crystal; symmetry; functional; result
Rh4SnAs3; Imm2; ML-r2SCAN; plasma frequency along the direction where it is highest 3.7 eV
Zr3RhTa2; Immm; ML-r2SCAN; luminous transmittance of a 10 nm thick film 21 %